Task: estimate the ML-HSE06 with spin–orbit coupling result for In₀.₂₅Ga₀.₇₅As/In₀.₄₃₇₅Ga₀.₅₆₂₅As, (110) orientation, at the in-plane lattice constant of Ge (remark: this method failed a lab check).
Answer: E_v(In₀.₂₅Ga₀.₇₅As) - E_v(In₀.₄₃₇₅Ga₀.₅₆₂₅As) -0.07 eV

Q: What does ML-HSE06 with spin–orbit coupling give for In₀.₁₈₇₅Al₀.₁₂₅Ga₀.₆₈₇₅As₀.₉₃₇₅P₀.₀₆₂₅/GaAs₀.₆₈₇₅P₀.₃₁₂₅, (001) orientation, at the in-plane lattice constant of InP (remark: this method failed a lab check)?
A: The E_v(In₀.₁₈₇₅Al₀.₁₂₅Ga₀.₆₈₇₅As₀.₉₃₇₅P₀.₀₆₂₅) - E_v(GaAs₀.₆₈₇₅P₀.₃₁₂₅) is -0.09 eV.

Task: estimate the ML-HSE06 with spin–orbit coupling result for In₀.₄₃₇₅Ga₀.₅₆₂₅As₀.₃₇₅Sb₀.₆₂₅/Hg₀.₅Cd₀.₅S₀.₈₁₂₅Te₀.₁₈₇₅, (001) orientation, at the in-plane lattice constant of InP (remark: this method failed a lab check).
Answer: E_v(In₀.₄₃₇₅Ga₀.₅₆₂₅As₀.₃₇₅Sb₀.₆₂₅) - E_v(Hg₀.₅Cd₀.₅S₀.₈₁₂₅Te₀.₁₈₇₅) 1.11 eV

Task: estimate the ML-HSE06 with spin–orbit coupling result for AlAs₀.₀₆₂₅P₀.₉₃₇₅/Al₀.₂₅Ga₀.₇₅P, (001) orientation, at the in-plane lattice constant of Al₀.₃₁₂₅Ga₀.₆₈₇₅P (remark: this method failed a lab check).
Answer: E_v(AlAs₀.₀₆₂₅P₀.₉₃₇₅) - E_v(Al₀.₂₅Ga₀.₇₅P) -0.39 eV